Estimates from a network trained on simulations for real and hypothetical materials (not first-principles results)

ML-r²SCAN run on KLaTh₂Te₄ in R3̄m, (101̄4) facet finished: WF = 2.73 eV
ML-r²SCAN run on Sc2TiTa2S in P4/nmm, (114) surface finished: WF = 3.57 eV
ML-r²SCAN run on Ni₃Te₂S₄ in C2/m, (100) facet finished: WF = 5.09 eV
ML-r²SCAN run on Ti₂IrCu₃ in R3̄m, (101̄7) facet finished: WF = 4.10 eV
ML-r²SCAN run on Sr₂Ga₇ in R3̄m, (0001) facet finished: WF = 2.95 eV
ML-LDA run on YTi4ICd in Cmmm, (171) surface finished: WF = 3.77 eV
ML-r²SCAN run on CoRhP in F4̄3m, (111) facet finished: WF = 4.66 eV
ML-r2SCAN+rVV10 run on Sr₂SnBiSb₂ in P2/m, (100) facet finished: WF = 3.88 eV